Surrogate-model predictions (not simulated directly):

We ran ML-r2SCAN+rVV10 on Rb4BaHfGe4SeS [P-1] and found that its effective mass of holes is 2.04 m_e.
We ran ML-r2SCAN+U on Cr2NbCo3(PO4)6 [P1, no. 1] and found that its effective mass of holes is 17.1 m_e.
When K2PaNbO6 [R-3m] is calculated with ML-r²SCAN, the effective mass of holes is 2.16 m_e.
When Al4Tl2InGaAs8 [P2_1, no. 4] is calculated with ML-r2SCAN+rVV10, the effective mass of holes is 0.50 m_e.
When Ta4V6O25 [P-1, no. 2] is calculated with ML-r²SCAN, the effective mass of holes is 7.7 m_e.
When Na11Ce2Y9HfS24 [R-3m, no. 166] is calculated with ML-r²SCAN, the effective mass of holes is 48 m_e.
When Cs3TaSe4 [Pc] is calculated with ML-r2SCAN+rVV10, the effective mass of holes is 3.4 m_e.
We ran ML-r²SCAN on Sr2ZrSb2O10 [Cc] and found that its effective mass of holes is 8.0 m_e.
We ran ML-r2SCAN+rVV10 on RbCu2IAt2 [P21/m] and found that its effective mass of holes is 2.49 m_e.
When Tl2ZrCl4F2 [C2/m, no. 12] is calculated with ML-r2SCAN+rVV10, the effective mass of holes is 1.30 m_e.
When KInGe4Se6S4 [C2, no. 5] is calculated with ML-r2SCAN+rVV10, the effective mass of holes is 2.10 m_e.
When BaGa2O4 [P2_1/c, no. 14] is calculated with ML-r²SCAN, the effective mass of holes is 12.7 m_e.
We ran ML-r²SCAN on LiB3O2N2 [P1] and found that its effective mass of holes is 1.50 m_e.
When CsLi3Na2As2 [Fddd, no. 70] is calculated with ML-r2SCAN+rVV10, the effective mass of holes is 1.04 m_e.
We ran ML-r²SCAN on HfSn2O6 [Pnnm] and found that its effective mass of holes is 2.14 m_e.
We ran ML-r2SCAN+rVV10 on NbSBr3 [P2/c, no. 13] and found that its effective mass of holes is 2.93 m_e.
We ran ML-r2SCAN+rVV10 on KHg2Cl5 [P21/m] and found that its effective mass of holes is 2.88 m_e.
We ran ML-r2SCAN+rVV10 on C8H8Br2O2 [P2_1/c, no. 14] and found that its effective mass of holes is 5.2 m_e.
When Ac3SbTe6 [R-3m, no. 166] is calculated with ML-r2SCAN+rVV10, the effective mass of holes is 0.83 m_e.
When PrUO6 [C2, no. 5] is calculated with ML-r2SCAN+rVV10, the effective mass of holes is 3.15 m_e.
We ran ML-r2SCAN+rVV10, averaged at 300 K on Tl3IrBr6 [Cmcm, no. 63] and found that its average effective mass of holes is 1.81 m_e.
When Ag2TeCl5F [I4mm, no. 107] is calculated with ML-r2SCAN+rVV10, the effective mass of holes is 1.75 m_e.
When K4CdCl6 [R-3c, no. 167] is calculated with ML-r2SCAN+rVV10, the effective mass of holes is 8.8 m_e.
When LaMg2PN4 [I-42m] is calculated with ML-r²SCAN, the effective mass of holes is 1.16 m_e.
When SrMg(SO4)2 [P-3m1, no. 164] is calculated with ML-r²SCAN, the effective mass of holes is 2.89 m_e.
We ran ML-r2SCAN+rVV10 on Rb3Li3Bi2Se6 [Cc, no. 9] and found that its effective mass of holes is 2.46 m_e.
We ran ML-r2SCAN+rVV10 on C13H13ClO2S [P2_1, no. 4] and found that its effective mass of holes is 9.6 m_e.
When LuPO4 [I4_1/amd, no. 141] is calculated with an ML model of a calculation of effective masses (r2SCAN on HSE06's structure, without spin-orbit coupling), the average effective mass of holes is 3.06 m_e.
We ran ML-r2SCAN+rVV10 on RbYGeTe3 [P2_1/m, no. 11] and found that its effective mass of holes is 0.90 m_e.
When Sr3MgSe4 [I4/mmm, no. 139] is calculated with ML-r2SCAN+rVV10, averaged at 300 K, the average effective mass of holes is 0.84 m_e.
When TbBr3 [R-3, no. 148] is calculated with ML-r2SCAN+rVV10, the effective mass of holes is 1.61 m_e.
We ran ML-r2SCAN+rVV10 on ZnGe3I8 [R-3m, no. 166] and found that its effective mass of holes is 1.27 m_e.